At the ML-r2SCAN+rVV10 level, amorphous Hf38Zr36Y26 oxide (remark: a learned potential made the glass) shows a mass density of 6.97 g/cm3. At the ML-r2SCAN+rVV10 level, amorphous Ag–Sb–Te–S (11 at.% Ag, 10 at.% Sb, 59 at.% Te and 20 at.% S) (remark: a learned potential made the glass) shows a mass density of 5.67 g/cm3. At the ML-r2SCAN+rVV10 level, amorphous Mg56Ti44 oxide (remark: a learned potential made the glass) shows a mass density of 3.53 g/cm3. According to ML-r2SCAN+rVV10, amorphous zirconium titanium oxide (Ti/(Zr+Ti) = 0.31) (remark: a learned potential made the glass) has a mass density of 5.08 g/cm3.